Estimated by a model fitted to DFT

bixbyite In2O3, Nb on In's site next to interstitial Be by surrogate HSE06 → energy lowering upon pairing, Nb_In(+2) + Be_i(+2) → Nb_In–Be_i(+4) -1.29 eV
bulk 2H-WS2, nearest-neighbor pair of Zn substituting for W and Se replacing a S atom by ML-HSE06 → complex binding energy with E_F at mid-gap 0.02 eV
alpha-quartz GeO2, interstitial C adjacent to S occupying one O site by ML-estimated HSE06 → binding energy of the pair in charge state -2 1.02 eV
α-Al2O3, Hf_Al-Sr_Al complex by ML-predicted HSE06 (remark: shallow levels aren't counted) → ε(0/-1) − E_V 7.2 eV
fluorite CaF2, Ta-on-Ca substitution next to one P atom in place of a host F atom by ML-predicted HSE06 (remark: shallow levels aren't counted) → E(-1/-2) − E_VBM 8.87 eV
Hf0.5Zr0.5O2 in hafnia's polar orthorhombic form, with Hf and Zr in alternate (001) planes, single P atom replacing Zr paired with the Hf monovacancy at nearest-neighbour distance by ML-HSE06 → binding energy of the -7 complex -0.92 eV
monoclinic HfO2, F atom at an interstitial site next to interstitial N by ML-predicted HSE06 → reaction energy gain for F_i(-1) + N_i(+1) → F_i–N_i(0) 1.02 eV
wurtzite GaN, substitutional manganese on the gallium sublattice beside a lutetium atom occupying a gallium site by estimated HSE06 → binding energy (positive if they attract) (between neutral defects) 0.22 eV
wurtzite BeO, Fe_Be with a neighbouring V_Be [-2] by surrogate r2SCAN → long-range migration barrier 2.14 eV
bixbyite Y2O3, one Na atom in place of a host Y atom in the first coordination shell of Sr occupying one Y site by surrogate HSE06 → defect-pair binding energy for Na_Y(0) + Sr_Y(-1) → Na_Y–Sr_Y(-1) 0.57 eV
wurtzite AlN in P63mc, Zn_Al-Zr_Al complex by ML-predicted HSE06 → defect-pair binding energy for Zn_Al(0) + Zr_Al(+1) → Zn_Al–Zr_Al(+1) 0.16 eV
indium phosphide, interstitial vanadium diffusion, net charge 0 by ML-DFT (r2SCAN) → migration barrier 1.02 eV